The following values are all machine-learning estimates of the named functional's results, rather than calculations or measurements. Some random noise has been added.

The relaxed adhesion energy (work per area to split the interface, minimized over which surface keeps the impurity) that surrogate DFT-r2SCAN assigns to the La(111)-on-CrB-type VB(101) interface carrying a sheet density of 1.3e15 B atoms per cm² (remark: not checked against measurements) is 3.29 J/m^2.
System: a missing O atom complexed with substitutional Ca on the Ti site in rutile TiO₂ (P4₂/mnm, #136); functional: surrogate DFT-HSE06; binding energy for neutral defects (energy cost of separating the pair): 4.1 eV.
For the binding energy (positive if they attract) (between neutral defects) of the complex formed by nitrogen at the oxygen position and magnesium at the germanium position in tetragonal GeO2, surrogate DFT-HSE06 yields 0.1 eV.
At the surrogate DFT-r2SCAN level, the relaxed work of separation (cost per unit area of detaching the film, with the impurity on the more favourable face) for the Be(0001)/Ti-terminated aluminium diboride-type TiB2(0001) junction incorporating an amount of C equivalent to 1/4 ML (remark: not checked against measurements) is about 4.53 J/m^2.
At the surrogate DFT-r2SCAN level, the interfacial work of separation for the W(110)/TaN-terminated TaN(10-11) (tungsten carbide type) junction incorporating Zr at an areal density of 13.3 nm^-2 (remark: not checked against measurements) is about 3.4 J/m^2.
Applied to Au(001)/rutile-type IrO2(100) with 5.9 atoms of N per square nanometre between film and substrate (remark: not checked against measurements), surrogate DFT-r2SCAN gives the relaxed work of separation (impurity left on the energetically preferred surface) as 0.06 J/m^2.
In this work, the E_b (neutral pair from neutral constituents, positive if bound) for P on O's site next to interstitial Nb in rutile TiO2 (P42/mnm) at the surrogate DFT-HSE06 level is 1.92 eV.
The predicted Eb for neutral defects (energy cost of separating the pair) for a complex of the W interstitial and a N-on-Ge substitution in zinc blende SiGe (long-range-ordered alloy), using surrogate DFT-HSE06, is about 2.6 eV.
